Properties predicted by machine learning for known or invented materials (not calculations).

ML-r2SCAN+rVV10 run on α-Al(100)/γ-AgI(110) junction, fit 2 (remark: this method failed a lab check) finished: ideal work of separation (W_sep) = 0.51 J m⁻²